Estimates for ideal, clean interfaces

P63/mcm Nb5N6(0001) on top of R-3 ZnGeO3(0001)
functional: estimated r2SCAN+rVV10
remark: this method failed a lab check: work of separation
W_sep: 3.34 J/m^2

Pm-3m YMg(110) on top of Pm-3m Sr3SnO(100)
functional: estimated r2SCAN+rVV10
W_sep: 1.43 J/m^2

Im-3m Na(110) on P3121 B2O3(01-11)
functional: estimated r2SCAN+rVV10
remark: this method failed a lab check: work of separation
W_sep: 0.55 J/m^2

Im-3m Ta(110) on top of I4/m Ta4N5(100)
functional: estimated r2SCAN+rVV10
W_sep: 4.03 J/m^2

I4/mmm NbPd3(101) on top of Im-3m Cs(100)
functional: estimated r2SCAN+rVV10
W_sep: 1.39 J/m^2

Cmcm LaRh(111) on Im-3m V(110)
functional: estimated r2SCAN+rVV10
W_sep: 3.25 J/m^2

I41md NbP(001) on top of R-3m NaHF2(11-20)
functional: estimated r2SCAN+rVV10
remark: this method failed a lab check: work of separation
W_sep: 0.87 J/m^2

P-3m1 CaMg2As2(0001) on top of Pnma GdAlO3(100)
functional: estimated r2SCAN+rVV10
W_sep: 1.06 J/m^2